Rough figures, taken from calculations and perturbed at random.

The short answer is that the approximate HSE binding energy of the complex (energy released on pairing) for neutral defects for Zn_Ga-Be_i in alpha-gallium nitride is about 3.80 eV.
Entry for the Nb–vacancy pair moving on the Hf sublattice in monoclinic hafnium oxide (-3 charge state): approximate HSE migration energy along [0 0 1] = 3.61 eV.
What does approximate r2SCAN+rVV10 with HSE06 band edges give for the p-type barrier height of ZrMo2O8 (001) [C2/c] contacted by NbIr (100) [P4/mmm] (remark: this method failed a lab check: a barrier's change between two metals on one substrate)? 3.68 eV.
Method: approximate HSE; property: impurity energy at the interface relative to the Ge interior; structure: F in an interfacial interstitial site of the GaAs/Ge(001) heterostructure (1.55·10¹⁴ at./cm²); value: -0.49 eV.
Method: approximate HSE06 + spin-orbit coupling; property: energy of segregation from the bulk; structure: the As_Si defect coordinated to 1 Ni and 4 Si at site 4 in plane 1 of Si/a-Ni0.50Si0.50 junction sample 3; value: about -0.7 eV.
In the approximate r2SCAN with HSE06 band edges description of RuAl on 6H-SiC(0001) (remark: this method failed its lab check), the p-type barrier height is about 1.63 eV.
